Predictions of a model fitted to DFT for possibly hypothetical materials.

With ML-DFT (r2SCAN), we obtain for trigonal Mg2Ga2Te2Se3 (P-3m1) a shear modulus of 15.8 GPa. Calculations on monoclinic Mg15Zn2PS19(101) surface (Pm) with ML-DFT (r2SCAN) yield a surface energy of 0.58 J/m². Calculations on InAlP (In content 6.25%)/AlGaAs (Al content 12.5%) on Al0.375Ga0.625As(001) with ML-HSE06+SOC (remark: this method failed a lab check) yield a hole barrier from the first layer into the second of -0.80 eV. With ML-DFT (r2SCAN), we obtain for tetragonal Rb4SiO4 (rubidium orthosilicate) (I-4) an electronic permittivity of 2.60. Calculations on a film of crystalline SiW on a-Al2O3 with ML-DFT (r2SCAN) (remark: a learned potential made the glass) yield a unrelaxed work of separation of 1.51 J/m². With ML-r2SCAN+rVV10, we obtain for bilayer Mo6AgTe6 (remark: this method failed a lab check) a work of separation of 0.348 J/m². Calculations on monoclinic Y8Ni2S(100) surface (C2/m) with ML-r2SCAN+D4 yield a work function of 2.98 eV. Calculations on Ca3Ag2Al7 (R-3m) with ML-DFT (r2SCAN) yield an energy of formation of -0.32 eV per atom. With ML-DFT (r2SCAN), we obtain for a film of Ir3Ca on a-Al2O3 (remark: a learned potential made the glass) a unrelaxed work of separation of 1.92 J/m². Calculations on rhombohedral CaSbLiSe3(12-32) surface (R-3m) (from the bulk band edges) with ML-hybrid DFT (HSE06) yield an ionization potential of 4.68 eV. Calculations on monoclinic ordered MgIn0.5Ga0.5Br3 (P21/m) with ML-r2SCAN+rVV10 yield a bulk modulus of 19.2 GPa. With ML-DFT (r2SCAN), we obtain for orthorhombic BeSn2O5 (Cmcm) a mean lattice thermal conductivity with one isotope of each element at 300 K by the Boltzmann equation in r2SCAN of 9.1 W/(m K).